# Estimates from a network trained on simulations for possibly hypothetical materials

Compound	Method	Remark	Interface separation energy [J m⁻²]
HfO₂(010) (Pbca)/orthorhombic GeAsSe(001)	ML-r²SCAN+rVV10	this method failed a lab check	0.58
fcc Al(111)/hexagonal BeO(0001)A	ML-r²SCAN+rVV10	this method failed a lab check	1.22
CaFe2O4-type SrY₂O₄(001)/cubic CsH(111)	ML-r²SCAN+rVV10	this method failed a lab check	0.46
tetragonal PdSe(001)/monoclinic Ag₂SiS₃(001)	ML-r²SCAN+rVV10	this method failed a lab check	0.74
cubic HfRu(100)/trigonal CaCd₂As₂(0001), lattice match 2	ML-r²SCAN+rVV10	this method failed a lab check	2.52
R-3m YOF(01-12) on I-42d CuBS2(110)	ML-r²SCAN+rVV10	this method failed a lab check	0.62
P63/mmc Ti2GaN(0001) on Fm-3m HfO2(110)	ML-r²SCAN+rVV10	this method failed a lab check	2.42
tetragonal TaO₂(100)/tetragonal Pr₂O₂Te(101)	ML-r²SCAN+rVV10	this method failed a lab check	0.60
Pnma TiSi(001) on I-42d CuGaSe2(103)	ML-r²SCAN+rVV10	this method failed a lab check	1.54
cubic SrN₂O₆(110)/cubic InP(110)	ML-r²SCAN+rVV10	this method failed a lab check	0.33
cubic RbF(100)/trigonal MgI₂(0001)	ML-r²SCAN+rVV10	this method failed a lab check	0.17
trigonal MgBr₂(0001)/cubic AlAs(111)A	ML-r²SCAN+rVV10	this method failed a lab check	0.24
delafossite PtCoO₂(0001)/chalcopyrite AgInTe₂(110)	ML-r²SCAN+rVV10	this method failed a lab check	2.92
cubic ThN(100)/orthorhombic Bi₂TeO₆(010)	ML-r²SCAN+rVV10	this method failed a lab check	4.25
hexagonal Ti(0001)/tetragonal AcOBr(001)	ML-r²SCAN+rVV10	this method failed a lab check	0.80
L12 ThRh₃(110)/fcc Cu(111)	ML-r²SCAN+rVV10	this method failed a lab check	3.55